Eu3AuO6 (P-1) by ML-PBEsol+U (remark: without LO-TO splitting) => highest zone-center phonon frequency 613 cm-1
CsMoTcO7 (Cmc21) by ML-r2SCAN+U (remark: without LO-TO splitting) => highest zone-center phonon frequency 1023 cm-1
SrY5F17 (P1) by ML-r2SCAN meta-GGA (remark: without LO-TO splitting) => highest zone-center phonon frequency 488 cm-1
Ca2YCu4Hg3 (Cm) by ML-r2SCAN meta-GGA (remark: without LO-TO splitting) => highest zone-center phonon frequency 198 cm-1
VFeMoO5 (P2/c) by ML-r2SCAN+U (remark: without LO-TO splitting) => highest zone-center phonon frequency 756 cm-1
ordered Hf0.5Ti0.5S3 (Pm) by ML-r2SCAN+rVV10 (remark: without LO-TO splitting) => highest zone-center phonon frequency 571 cm-1
Co2BeGeS4 (I-42m) by ML-r2SCAN meta-GGA (remark: without LO-TO splitting) => highest zone-center phonon frequency 516 cm-1
ordered CdSn0.5Ge0.5P2 (I-4) by ML-HSEsol (remark: without LO-TO splitting) => highest zone-center phonon frequency 378 cm-1